Estimated by a model fitted to DFT

rutile GeO2 [P42/mnm], Ga on Ge's site next to P on Ge's site
functional: surrogate hybrid DFT (HSE06)
binding energy of the complex for (Ga_Ge-P_Ge)^0 formed from Ga_Ge^- + P_Ge^+ (> 0 is attractive): 0.55 eV

m-zirconia, defect pair of zirconium-site aluminum and zirconium-site tantalum (AlZr–TaZr)
functional: estimated hybrid DFT (HSE06)
binding energy of the complex for (Al_Zr-Ta_Zr)^- formed from Al_Zr^- + Ta_Zr^0 (> 0 is attractive): 0.09 eV

α-alumina [R-3c], defect pair of aluminum-site lanthanum and aluminum-site tin (LaAl–SnAl)
functional: ML-hybrid DFT (HSE06)
binding energy of the complex for (La_Al-Sn_Al)^3+ formed from La_Al^2+ + Sn_Al^+ (> 0 is attractive): -0.4 eV

wurtzite AlN [P63mc], Sn on Al's site next to interstitial Be
functional: estimated hybrid DFT (HSE06)
binding energy of the complex for (Sn_Al-Be_i)^+ formed from Sn_Al^+ + Be_i^0 (> 0 is attractive): 1.1 eV

baddeleyite-type hafnium oxide, defect pair of oxygen-site tellurium and a carbon interstitial defect (Te_O–C_i)
functional: ML-estimated hybrid DFT (HSE06)
binding energy of the complex for (Te_O-C_i)^4+ formed from Te_O^0 + C_i^4+ (> 0 is attractive): 1.08 eV

germanium (Ge), defect pair of substitutional fluorine and a cobalt interstitial defect (F_Ge–Co_i)
functional: ML-hybrid DFT (HSE06)
binding energy of the complex for (F_Ge-Co_i)^+ formed from F_Ge^0 + Co_i^+ (> 0 is attractive): 0.99 eV

silicon (Si), defect pair of substitutional arsenic and an iron interstitial defect (As_Si–Fe_i)
functional: ML-estimated hybrid DFT (HSE06)
binding energy of the complex for (As_Si-Fe_i)^+ formed from As_Si^+ + Fe_i^0 (> 0 is attractive): -0.01 eV

3C-silicon carbide [F-43m], defect pair of a cobalt interstitial defect and a copper interstitial defect (Co_i–Cu_i)
functional: surrogate hybrid DFT (HSE06)
binding energy of the complex for (Co_i-Cu_i)^2+ formed from Co_i^+ + Cu_i^+ (> 0 is attractive): -0.12 eV